Properties predicted by machine learning for known or invented materials (not first-principles results).

When Mg deposited on O-terminated diamond (001) is calculated with ML-r2SCAN meta-GGA, the interface energy is -5.5 J/m².
We ran ML-r2SCAN meta-GGA on Fe3Ge on GaN(000-1) and found that its interface energy is 2.5 J/m².